Estimates for ideal, clean interfaces

α-W(100)/cubic RhSi(100) / ML-r2SCAN+rVV10 / work of separation W_sep 4.52 J m⁻²
perovskite Ti₃AlN(110)/orthorhombic Fe₃Al₂Si₄(010) / ML-r2SCAN+rVV10 / work of separation W_sep 4.25 J m⁻²
pyrochlore Gd₂Ti₂O₇(110)/cubic CuBr(110) / ML-r2SCAN+rVV10 / work of separation W_sep 0.46 J m⁻²
Pm-3m TmTl(100) on F-43m AgI(110) / ML-r2SCAN+rVV10 (remark: this method failed a lab check: work of separation) / work of separation W_sep 1.82 J m⁻²
R-3m RbHoO2(10-14) on F-43m LiAlSi(110) / ML-r2SCAN+rVV10 / work of separation W_sep 0.71 J m⁻²
hexagonal AuSn(101̄0)/oP₁₀-CrB₄(100) / ML-r2SCAN+rVV10 / work of separation W_sep 2.87 J m⁻²
TiSi2-type RuAl₂(001)/cuprite Cu₂O(111) / ML-r2SCAN+rVV10 / work of separation W_sep 2.14 J m⁻²
anti-ThCr2Si2-type Gd₂BiO₂(001)/perovskite CaSnO₃(010) / ML-r2SCAN+rVV10 (remark: this method failed a lab check: work of separation) / work of separation W_sep 3.31 J m⁻²
I41/amd Sn(110) on P6222 NbGe2(10-11) / ML-r2SCAN+rVV10 / work of separation W_sep 1.74 J m⁻²
P42/mnm FeF2(110) on P63mc ZnO(10-10) / ML-r2SCAN+rVV10 / work of separation W_sep 1.13 J m⁻²
rhombohedral LaCuO₂(011̄2)/loellingite FeAs₂(101) / ML-r2SCAN+rVV10 / work of separation W_sep 0.94 J m⁻²
Pm-3m LuPd(110) on R-3c AlF3(01-12) / ML-r2SCAN+rVV10 (remark: this method failed a lab check: work of separation) / work of separation W_sep 0.88 J m⁻²
Pm-3m Ti3AlC(100) on Cmcm V2B3(111) / ML-r2SCAN+rVV10 / work of separation W_sep 3.87 J m⁻²
CsCl-type NdCd(110)/orthorhombic RuAs₂(010) / ML-r2SCAN+rVV10 (remark: this method failed a lab check: work of separation) / work of separation W_sep 2.25 J m⁻²
Pm-3m Ca3SnO(100) on I4/mmm Sr4P2O(001) / ML-r2SCAN+rVV10 / work of separation W_sep 0.83 J m⁻²
cubic HfRu(111)/D03 Fe₃Si(111) / ML-r2SCAN+rVV10 / work of separation W_sep 4.42 J m⁻²
cubic CaSe(100)/orthorhombic Ba₃P₄(110) / ML-r2SCAN+rVV10 / work of separation W_sep 0.52 J m⁻²
L12 Ni₃Si(100)/cubic Ta₃Al₂C(100) / ML-r2SCAN+rVV10 / work of separation W_sep 5.13 J m⁻²
P63/mmc Mg(10-10) on R-3m NaHoS2(10-14) / ML-r2SCAN+rVV10 (remark: this method failed a lab check: work of separation) / work of separation W_sep 0.7 J m⁻²
I4/mcm CuAl2(101) on P63/mmc AuSn(0001) / ML-r2SCAN+rVV10 / work of separation W_sep 2.49 J m⁻²
tetragonal Bi₂O₂Se(101)/cubic GaP(111)B / ML-r2SCAN+rVV10 / work of separation W_sep 1.2 J m⁻²
R-3m Bi2Te2Se(0001) on C2/c SrSiO3(10-1) / ML-r2SCAN+rVV10 / work of separation W_sep 0.27 J m⁻²
Im-3m Nb(100) on Pn-3m Ag2O(100) / ML-r2SCAN+rVV10 (remark: this method failed a lab check: work of separation) / work of separation W_sep 5.71 J m⁻²
orthorhombic SrBi₂Ta₂O₉(100)/cubic RuGe(100) / ML-r2SCAN+rVV10 / work of separation W_sep 1.38 J m⁻²